Properties predicted by machine learning for real and hypothetical materials (not simulated directly):

When Cu3NbS2Se2 [Cmm2] (at 300 K) is calculated with ML-r²SCAN+rVV10, the lattice thermal conductivity in 100 nm grains is 2.8 W/(m K).
When monoclinic Cs2CdN2ICl [Cm] is calculated with ML-r²SCAN + spin-orbit coupling, the valence spin splitting coefficient α is 0.094 eV Å.
We ran ML-r²SCAN+rVV10 on rhombohedral lanthanum lutetium selenide (La4LuSe5) [R-3m] and found that its interband ε2 (5 eV) is 6.7.
We ran ML-DFT-r2SCAN on orthorhombic calcium yttrium aluminum silicide (CaYAlSi) [Amm2] and found that its universal anisotropy index is 0.4.
When orthorhombic Rb2Li3Cu5P5O20 [I212121] is calculated with ML-DFT-r2SCAN, the zero point energy is 84 meV/atom.
When tetragonal rubidium beryllium fluoride (Rb3BeF5) [I4/mcm] is calculated with ML-r²SCAN shifted to the HSE06 gap, the refractive index at 589 nm is 1.4.
We ran ML-r²SCAN+U on orthorhombic Cr(OH)Cl2 [Fddd] and found that its Curie Weiss temperature is 30 K.
We ran ML-HSE06 + spin-orbit coupling on GaSb/In0.1875Al0.8125As0.3125Sb0.6875 on AlAs(110) and found that its estimated first layer's gap is 0.37 eV.
We ran ML-r²SCAN+rVV10 on a CuZn(110)/TiO2-ended BaTiO3(001) stack (remark: this method failed a lab check) and found that its work of adhesion (at most twice the metal's surface energy) is 1.1 J/m².
When orthorhombic lithium palladium phosphide (Li2Pd5P3) [Cmc21] is calculated with ML-DFT-r2SCAN, the cohesive energy is 4.0 eV/atom.
We ran ML-DFT-r2SCAN on monoclinic zirconium magnesium arsenide (Zr2MgAs) [P21/m] and found that its hydrostatic bulk modulus is 97 GPa.
When cubic lithium titanium selenide (Li3TiSe4) [P-43m] is calculated with ML-DFT-r2SCAN, the Young's modulus is 11 GPa.